Calculated results with some random noise added

monoclinic HfO2, first-neighbour pair formed by N at a site normally held by O and one F atom in place of a host O atom; approximate HSE06; +3/0 level relative to the VBM: 1.52 eV
α-quartz SiO2, vacancy of Si next to interstitial H; approximate HSE06; binding energy for E_F pinned at the valence band's top: 2.09 eV